Estimated by a model fitted to DFT

{"formula": "Pnnm NiSb2(010) on C2/m AlNbO4(110)", "xc": "ML-estimated r2SCAN+rVV10", "remark": "this method failed a lab check: work of separation", "interfacial work of separation [J/m2]": 0.69}
{"formula": "C15 HfMo2(100) deposited on α-Ti3SiC2(0001)", "xc": "ML-estimated r2SCAN+rVV10", "interfacial work of separation [J/m2]": 5.13}
{"formula": "tetragonal FePd(001) deposited on tetragonal BaMoO4(112)", "xc": "ML-estimated r2SCAN+rVV10", "remark": "this method failed a lab check: work of separation", "interfacial work of separation [J/m2]": 1.32}
{"formula": "bcc K(110) deposited on cubic ZrB12(100)", "xc": "ML-estimated r2SCAN+rVV10", "interfacial work of separation [J/m2]": 1.28}
{"formula": "MoSi2-type OsAl2(001) deposited on rhombohedral Sb2Te3(0001)", "xc": "ML-estimated r2SCAN+rVV10", "interfacial work of separation [J/m2]": 0.98}
{"formula": "α-Pt2Si(101) deposited on tetragonal Sr4As2O(110)", "xc": "ML-estimated r2SCAN+rVV10", "remark": "this method failed a lab check: work of separation", "interfacial work of separation [J/m2]": 1.26}
{"formula": "hexagonal NiSb(10-10) deposited on B2 TiRe(100)", "xc": "ML-estimated r2SCAN+rVV10", "interfacial work of separation [J/m2]": 3.17}
{"formula": "hexagonal Ti2AlC(0001) deposited on cubic Yb(100)", "xc": "ML-estimated r2SCAN+rVV10", "interfacial work of separation [J/m2]": 2.31}
{"formula": "hexagonal Nb5N6(10-10) deposited on tetragonal CuAu(001)", "xc": "ML-estimated r2SCAN+rVV10", "interfacial work of separation [J/m2]": 3.13}
{"formula": "cubic SrTiO3(110) deposited on orthorhombic PbO(100)", "xc": "ML-estimated r2SCAN+rVV10", "interfacial work of separation [J/m2]": 0.42}
{"formula": "hexagonal VP(10-10) deposited on cubic Nb3Al2C(100)", "xc": "ML-estimated r2SCAN+rVV10", "interfacial work of separation [J/m2]": 3.17}
{"formula": "Fd-3m ZrW2(111) on I4/mmm Sr2TiO4(001)", "xc": "ML-estimated r2SCAN+rVV10", "remark": "this method failed a lab check: work of separation", "interfacial work of separation [J/m2]": 1.44}
{"formula": "Pnma Ni2Ge(001) on Pnma GdAlO3(100)", "xc": "ML-estimated r2SCAN+rVV10", "remark": "this method failed a lab check: work of separation", "interfacial work of separation [J/m2]": 1.99}
{"formula": "cubic TiW(110) [bcc (110)] deposited on C15 NdPt2(110)", "xc": "ML-estimated r2SCAN+rVV10", "interfacial work of separation [J/m2]": 4.02}
{"formula": "cubic YbHg(100) deposited on hexagonal Ti2GaC(0001)", "xc": "ML-estimated r2SCAN+rVV10", "interfacial work of separation [J/m2]": 3.05}
{"formula": "Pb(111)/ZnF2(110)", "xc": "ML-estimated r2SCAN+rVV10", "remark": "this method failed a lab check: a work of adhesion's change between two substrates", "interfacial work of separation [J/m2]": 0.43}
{"formula": "CuAu(101)/TiSi(001)", "xc": "ML-estimated r2SCAN+rVV10", "remark": "this method has passed no lab check, and failed one on pairs that react", "interfacial work of separation [J/m2]": 2.79}
{"formula": "Sc(0001) on RhSi(110) (FeSi structure)", "xc": "ML-estimated r2SCAN+rVV10", "remark": "this method has passed no lab check, and failed one on pairs that react", "interfacial work of separation [J/m2]": 3.72}
{"formula": "CsCl-type ThTe(110) deposited on cubic LuS(100)", "xc": "ML-estimated r2SCAN+rVV10", "interfacial work of separation [J/m2]": 1.5}
{"formula": "cubic V3Si(100) deposited on orthorhombic PdSi(101)", "xc": "ML-estimated r2SCAN+rVV10", "interfacial work of separation [J/m2]": 3.5}
{"formula": "Mg(0001)/LiF(001)", "xc": "ML-estimated r2SCAN+rVV10", "remark": "this method failed a lab check: a work of adhesion's change between two substrates", "interfacial work of separation [J/m2]": 0.22}
{"formula": "WC-type ZrTe(10-11) deposited on trigonal Ti3O(10-10)", "xc": "ML-estimated r2SCAN+rVV10", "interfacial work of separation [J/m2]": 2.67}
{"formula": "tetragonal HfO2(001) deposited on anti-Ruddlesden-Popper Ca4P2O(001)", "xc": "ML-estimated r2SCAN+rVV10", "interfacial work of separation [J/m2]": 0.94}
{"formula": "TaN(10-10) [P-62m] deposited on trigonal NiTe2(0001)", "xc": "ML-estimated r2SCAN+rVV10", "interfacial work of separation [J/m2]": 1.9}
{"formula": "I-4 ZnGa2S4(100) on Fm-3m MnS(100)", "xc": "ML-estimated r2SCAN+rVV10", "interfacial work of separation [J/m2]": 0.34}
{"formula": "CsCl-type PrCd(111) deposited on β′-TaRu(101)", "xc": "ML-estimated r2SCAN+rVV10", "interfacial work of separation [J/m2]": 2.84}
{"formula": "orthorhombic Y3Ge4(001) deposited on monoclinic Ga2Se3(010)", "xc": "ML-estimated r2SCAN+rVV10", "remark": "this method failed a lab check: work of separation", "interfacial work of separation [J/m2]": 1.63}
{"formula": "Fm-3m Ir(111) on R-3c IrF3(10-14)", "xc": "ML-estimated r2SCAN+rVV10", "remark": "this method failed a lab check: work of separation", "interfacial work of separation [J/m2]": 2.72}
{"formula": "hexagonal BaAgSb(10-10) deposited on hexagonal MoTe2(0001)", "xc": "ML-estimated r2SCAN+rVV10", "interfacial work of separation [J/m2]": 0.54}
{"formula": "rhombohedral Ti5Al2C3(0001) deposited on trigonal Sc2C(0001)", "xc": "ML-estimated r2SCAN+rVV10", "interfacial work of separation [J/m2]": 3.1}
{"formula": "fcc Al(111) deposited on tetragonal K2PdCl4(100)", "xc": "ML-estimated r2SCAN+rVV10", "remark": "this method failed a lab check: work of separation", "interfacial work of separation [J/m2]": 0.4}
{"formula": "fluorite-type PtIn2(111) deposited on cubic Co2MnGa(110)", "xc": "ML-estimated r2SCAN+rVV10", "interfacial work of separation [J/m2]": 2.29}